1. SeSn₂Te [R3m], tellurium self-interstitial (Teᵢ), Δμ at the growth limit of lowest defect ΔHf: ML-r2SCAN+rVV10 with HSE06 band edges (remark: further charges may be stable) defect formation enthalpy with the Fermi energy at midgap 0.96 eV
2. β-(Al₀.₇₅Ga₀.₂₅)₂O₃/β-Al₁.₂₅In₀.₂₅Ga₀.₅O₃ heterostructure grown on β-Ga₂O₃(001): an ML model of a dielectric-dependent hybrid + SOC (remark: this method failed a lab check) barrier height for holes going from the first layer to the second layer -0.07 eV